Output of a DFT surrogate for materials that may not exist (not simulated directly).

orthorhombic Sr$_{3}$ThS$_{7}$ (Imm2, #44) was studied in ML-r²SCAN+rVV10 shifted to the HSE06 gap, where its absorption threshold for vertical transitions at α = 10 μm⁻¹ equals 3.92 eV.